# Neural-network predictions for real and hypothetical materials (not simulated directly)

1. amorphous Ge45Si9Se46: ML-r²SCAN+D3 (remark: a learned potential made the glass) predicted band gap excluding tail states 1.43 eV